# Learned estimates of DFT results for real and hypothetical materials (not simulated directly)

Calculations on cubic SrSe4Ni12 (Im-3m) with ML-r²SCAN+U yield a plasma frequency of 2.5 eV.
Calculations on orthorhombic SrCu2Fe (Cmcm) with ML-r²SCAN, from the Fermi surface yield a mean plasma frequency of 3.1 eV.
With ML-DFT-r2SCAN, we obtain for hexagonal Ba2PtAl3 (P6_3/mmc) a plasma frequency of 3.2 eV.
Calculations on hexagonal CeY3BeAl4Ga (P6_3/mmc) with ML-DFT-r2SCAN yield a plasma frequency of 2.3 eV.
With ML-r²SCAN+rVV10, we obtain for monoclinic Ba6SbS2I3 (C2/m) a plasma frequency of 2.7 eV.
With ML-DFT-r2SCAN, we obtain for triclinic Sn12PCS10 (P1) a plasma frequency of 1.8 eV.
With ML-DFT-r2SCAN, we obtain for tetragonal Ca5InGa4 (P4/mmm) a plasma frequency of 6.0 eV.
Calculations on tetragonal YCoCH (P4_2/mmc) with ML-DFT-r2SCAN yield a plasma frequency of 2.6 eV.
Calculations on trigonal Pd2AuSe3 (P-3m1) with ML-DFT-r2SCAN yield a plasma frequency of 1.8 eV.
With ML-r²SCAN+rVV10, we obtain for monoclinic Be3LaY2Te6 (C2/m) a plasma frequency of 2.6 eV.
With ML-r²SCAN+rVV10, we obtain for SrLa4Se8 (R-3m) a plasma frequency of 1.6 eV.
Calculations on Ba6CuAg2 (P21/c) with ML-DFT-r2SCAN yield a plasma frequency of 1.5 eV.
With ML-DFT-r2SCAN, we obtain for Zr10Ni5Pt27Au18 (P4/mmm) a plasma frequency of 2.9 eV.
Calculations on tetragonal TiNiCuAl (I4_1/amd) with ML-DFT-r2SCAN yield a plasma frequency of 3.5 eV.
With ML-DFT-r2SCAN, we obtain for monoclinic Ba4PdAg2 (C2/m) a plasma frequency of 2.3 eV.
Calculations on hexagonal CaPdZn6 (P6_3/mmc) with ML-r²SCAN, from the Fermi surface yield a mean plasma frequency of 5.6 eV.
With ML-DFT-r2SCAN, we obtain for tetragonal U2TaCo9 (P4/mmm) a plasma frequency of 3.3 eV.
With ML-DFT-r2SCAN, we obtain for Ca3Mn2Ga3Si9N4 (Pmm2) a plasma frequency of 2.3 eV.
With ML-DFT-r2SCAN, we obtain for rhombohedral Sc2Zn3Sn2 (R3m) a plasma frequency of 2.5 eV.
With ML-DFT-r2SCAN, we obtain for BaSiPd24Pt6Au5 (R-3m) a plasma frequency of 3.1 eV.
Calculations on tetragonal TiTaCo2 (P4/mmm) with ML-DFT-r2SCAN yield a plasma frequency of 4.1 eV.
Calculations on tetragonal La3ScSi6Pd5Rh2 (P-4m2) with ML-DFT-r2SCAN yield a plasma frequency of 3.6 eV.
With ML-DFT-r2SCAN, we obtain for tetragonal Y5GeP4 (I4/m) a plasma frequency of 2.9 eV.
Calculations on tetragonal Ag2In5 (I4/mmm) with ML-DFT-r2SCAN yield a plasma frequency of 7.8 eV.